* CaTi3O7 (space group Pnma), neutral O vacancy, O-rich: ML-r²SCAN formation energy 5.5 eV
* cubic platinum mercury antimonide PtHgSb (space group F4̄3m, no. 216), neutral V_Hg, in the mercury-rich limit: ML-r²SCAN formation energy 0.5 eV
* tetragonal cesium potassium niobium oxide CsK₂Nb₃O₉ (space group P4mm, no. 99), neutral V_Nb, in the niobium-rich limit: ML-r²SCAN formation energy 13.3 eV
* hexagonal zirconium indium carbide Zr₂InC (space group P6₃/mmc, no. 194), neutral V_Zr, in the zirconium-rich limit: ML-r²SCAN formation energy 5.3 eV
* hexagonal titanium magnesium nitride Ti₂MgN (space group P6₃/mmc, no. 194), neutral V_Ti, in the titanium-rich limit: ML-r²SCAN formation energy 3.4 eV
* tetragonal ordered Sn₀.₅Si₀.₅Te (space group I4̄2d, no. 122), neutral V_Te, in the tellurium-rich limit: ML-r2SCAN+rVV10 formation energy 1.8 eV
* monoclinic bismuth scandium sulfide BiScS₃ (space group P2₁/m, no. 11), neutral V_Sc, in the scandium-rich limit: ML-r²SCAN formation energy 7.6 eV
* tetragonal manganese bismuth oxide MnBiO₄ (space group P4₂/m, no. 84), neutral V_Mn, in the manganese-rich limit: ML-r²SCAN formation energy 8.4 eV
* monoclinic magnesium beryllium telluride Mg₂BeTe₃ (space group Cc, no. 9), neutral V_Te, in the tellurium-rich limit: ML-r2SCAN+rVV10 formation energy 3.8 eV
* triclinic Hf₂As₄Se₇S₇ (space group P1, no. 1), neutral V_S, in the sulfur-rich limit: ML-r2SCAN+rVV10 formation energy 0.9 eV
* tetragonal Ag₆SiO₄(SO₄) (space group I4₁/amd, no. 141), neutral V_Ag, in the silver-rich limit: ML-r²SCAN formation energy 0.6 eV
* rhombohedral lithium manganese oxide Li₃Mn₃O₈ (space group R3̄m, no. 166), neutral V_O, in the oxygen-rich limit: ML-r²SCAN formation energy 0.7 eV